Ar (100)/SnO$_2$ (101) interface, coincidence cell 2 by ML-r2SCAN+rVV10 with HSE06 band edges => valence offset (film less substrate) -2.76 eV